Estimates, from a fitted model

ML-estimated formation enthalpy [eV atom⁻¹]:
Zn2Ni3Pd5, -0.27
CdNiPd2, -0.22
Sc3H8, -0.55
IrF4, -1.48
Cr2GeS4, -0.72
NaH2BrO, -1.36
monoclinic RbGaH4 (No. 14), -0.23
NH2, -0.13
P4/nmm HoAsP, -1.12
EuGaNi2, -0.43
ZrNb2, -0.05
Fe3Cu6OsPt2, -0.03
KP3, -0.31
PN2, -0.05
GeSeO3, -1.29
Gd3W2Se3Cl15, -1.61